{"formula": "HfZr₃C₂", "sg": "Imm2", "xc": "ML-DFT (r2SCAN)", "formation energy per atom [eV per atom]": -0.71}
{"formula": "PbIn₁₆Se₇S₁₆", "sg": "C2", "xc": "ML-HSEsol", "formation energy per atom [eV per atom]": -0.62}
{"formula": "MnCoRuSn", "sg": "F4̄3m", "xc": "ML-DFT (r2SCAN)", "formation energy per atom [eV per atom]": -0.12}
{"formula": "NiCr₂Se₄", "sg": "C2/m", "xc": "ML-r2SCAN+rVV10", "formation energy per atom [eV per atom]": -0.68}